Surrogate-model predictions

With surrogate HSE, we obtain for a pair made of a Lu atom occupying a Hf lattice site and a Se atom occupying an O lattice site in monoclinic HfO$_{2}$ a binding energy E$_{b}$ ((Lu$_{Hf}$-Se$_{O}$)$^{+1}$ from Lu$_{Hf}^{-1}$ + Se$_{O}^{+2}$, positive = bound) of 0.78 eV.